Properties predicted by machine learning for materials that may not exist:

When the (100) surface of orthorhombic MnPt5 in #65 is calculated with ML-r2SCAN, the r²SCAN ΔE_ads(S) is -1.99 eV.
When the (100) surface of pyrite-type O2Os is calculated with ML-RPBE, the DFT-RPBE adsorption energy E_ads of O is 1.40 eV.
When the (0001) surface of hexagonal Ni3Ta in #187 is calculated with ML-RPBE, the DFT-RPBE adsorption energy E_ads of S is -2.06 eV.
When the (100) surface of CsSc2ThTe2 in P4/mmm is calculated with ML-RPBE, the DFT-RPBE adsorption energy E_ads of O is -2.97 eV.
We ran ML-r2SCAN on the (100) surface of monoclinic FeNbV in #8 and found that its r²SCAN ΔE_ads(H) is -1.00 eV.
We ran ML-r2SCAN on the (111) surface of Sc5As3Se2 in I422 and found that its r²SCAN ΔE_ads(O) is -1.28 eV.
We ran an ML model of the study of adsorption in HSE06 (starting from r2SCAN+rVV10's structures) on the (010) surface of monoclinic AsCuF6 in #8 and found that its energy of sulfur adsorption with the Heyd–Scuseria–Ernzerhof (HSE06) functional is 1.12 eV.
When the (110) surface of orthorhombic B7CoTa3 in #63 is calculated with an ML model of the study of adsorption in HSE06 (starting from r2SCAN's structures), the NH3 adsorption energy (HSE06) is -1.39 eV.
We ran ML-RPBE on the (103) surface of Ca3HfIn5GaPt7 in P4/nmm and found that its DFT-RPBE adsorption energy E_ads of S is -1.86 eV.
We ran an ML model of the study of adsorption in HSE06 (starting from r2SCAN's structures) on the (012) surface of triclinic Ca4Ga5La3SrTh4 in #2 and found that its energy of hydrogen adsorption with the Heyd–Scuseria–Ernzerhof (HSE06) functional is -1.05 eV.
We ran ML-BEEF-vdW, on RPBE's structures on the (100) surface of orthorhombic Pt3Ru4 in #62 and found that its BEEF-vdW adsorption energy of CO is -1.62 eV.
When the (20-1) surface of monoclinic BiP3S2Y6 in #12 is calculated with ML-RPBE, the DFT-RPBE adsorption energy E_ads of H is 0.15 eV.
We ran an ML model of the study of adsorption in HSE06 (starting from r2SCAN+rVV10's structures) on the (112) surface of tetragonal Ba2In3Pd4Sn in #115 and found that its energy of oxygen adsorption with the Heyd–Scuseria–Ernzerhof (HSE06) functional is 0.08 eV.
We ran ML-RPBE on the (210) surface of monoclinic AsSc3Se in #11 and found that its COOH adsorption energy using the revised PBE functional of Hammer, Hansen and Nørskov is -2.50 eV.
We ran ML-r2SCAN on the (001) surface of TiNb2B4 in Immm and found that its r²SCAN ΔE_ads(O) is -2.59 eV.
When the (11-22) surface of CaYCuAs2 in P63mc is calculated with ML-r2SCAN, the r²SCAN ΔE_ads(H) is -0.09 eV.
When the (11-20) surface of hexagonal Fe7Rh in #187 is calculated with ML-RPBE, the OH adsorption energy using the revised PBE functional of Hammer, Hansen and Nørskov is -0.77 eV.
We ran ML-r2SCAN on the (110) surface of tetragonal C12CuGa7Zr20 in #89 and found that its r2SCAN-calculated adsorption energy E_ads for H2O is -1.10 eV.
We ran ML-RPBE on the (010) surface of Y2Ni2Ag in Cmmm and found that its DFT-RPBE adsorption energy E_ads of O is -1.90 eV.
We ran an ML model of the study of adsorption in HSE06+D4 (starting from r2SCAN's structures) on the (01-12) surface of trigonal PdRhSb2 in #164 and found that its O* adsorption energy ΔE_ads (hybrid DFT, HSE06+D4) is 1.64 eV.
We ran an ML model of the study of adsorption in HSE06+D4 (starting from r2SCAN's structures) on the (10-10) surface of hexagonal RhSn in #194 and found that its E_ads of NH3 (HSE06+D4) is -0.82 eV.
We ran ML-r2SCAN on the (22-1) surface of monoclinic C4H5N3 in #15 and found that its r2SCAN-calculated adsorption energy E_ads for N2 is 2.07 eV.
We ran ML-RPBE on the (001) surface of Ta2GeHg in P4/nmm and found that its CO adsorption energy using the revised PBE functional of Hammer, Hansen and Nørskov is -0.08 eV.
When the (11-23) surface of hexagonal Ce7Ni3 in #186 is calculated with ML-r2SCAN, the r²SCAN ΔE_ads(H) is -0.95 eV.
When the (01-15) surface of rhombohedral C2ScZr2 in #166 is calculated with ML-RPBE, the DFT-RPBE adsorption energy E_ads of N is -2.53 eV.
We ran ML-r2SCAN on the (01-11) surface of trigonal Ge3S8Se3W4 in #143 and found that its r2SCAN-calculated adsorption energy E_ads for NH3 is -1.47 eV.
When the (112) surface of tetragonal Cu3PdSe4 in #121 is calculated with ML-RPBE, the DFT-RPBE adsorption energy E_ads of O is 1.81 eV.
When the (11-20) surface of rhombohedral O16Ra7Sr in #167 is calculated with an ML model of the study of adsorption in HSE06+D4 (starting from r2SCAN+rVV10's structures), the E_ads of CO (HSE06+D4) is -1.00 eV.
When the (0001) surface of trigonal Pb5Si in #164 is calculated with ML-r2SCAN, the r²SCAN ΔE_ads(H) is 0.35 eV.
We ran an ML model of the study of adsorption in HSE06+D4 (starting from r2SCAN+rVV10's structures) on the (100) surface of monoclinic Al2BaO4 in #4 and found that its E_ads of CO (HSE06+D4) is -0.63 eV.
We ran an ML model of the study of adsorption in HSE06 (starting from r2SCAN+rVV10's structures) on the (010) surface of HgCd3S4 in Pmn21 and found that its energy of oxygen adsorption with the Heyd–Scuseria–Ernzerhof (HSE06) functional is 2.64 eV.
When the (001) surface of orthorhombic Fe3P3Sn2 in #71 is calculated with ML-RPBE, the DFT-RPBE adsorption energy E_ads of H is 0.10 eV.